Estimates, from a fitted model

# ML-estimated band gap [electronvolts]; ML-estimated average atomic volume [Å³]
As5Cl3O14Sm2Zn3 | 4.15 15.90
Cs0.26Rb0.74SnI3 | 1.52 43.4
TlSmZnTe3 | 1.14 31.8
Ce0.5La0.5NbO4 | 3.23 13.67
CaC0.85Hf0.15O3 | 6.30 12.11
Tl0.5Na0.5AsS2 | 2.23 24.7
Ag2Mn2O11Tl2 | 1.22 13.87
In1.46Ga0.54HgSe4 | 1.58 27.2
MoSeO6 | 3.01 13.90
Ag2Eu3Se8Si2 (space group I-43d, no. 220) | 2.20 25.6
CsHoO2 | 4.71 18.36
NaCa2ZrClO7 | 4.88 13.67
RbSe2Y | 3.23 30.2
Ga6Mg3S2Te12Zr | 1.33 29.5
RbS3YbZn | 2.59 24.7
Eu0.9Yb0.1H2 | 1.66 14.08
Ga0.89In0.11Se | 1.96 24.8
As4Eu3Ga2 (space group C2/c, no. 15) | 0.57 25.7
I7Sr2Y | 4.17 43.1
Br4Cs6O | 3.37 41.6
SrBa0.01Zn0.99PF | 1.97 18.43
KSn0.26Ge0.74Br3 (space group R3m, no. 160) | 2.48 34.2
Au2Ba0.5Eu0.5S2 | 1.79 23.4
Al4Se7Sn | 2.94 26.0